Estimated by a model fitted to DFT

{"formula": "monoclinic HfO2", "case": "nearest-neighbour configuration of an extra Co atom between lattice sites and the O_i defect", "xc": "ML-estimated HSE06", "fixed-charge binding energy for Co_i(+1) + O_i(-2) → Co_i–O_i(-1) [eV]": 0.86}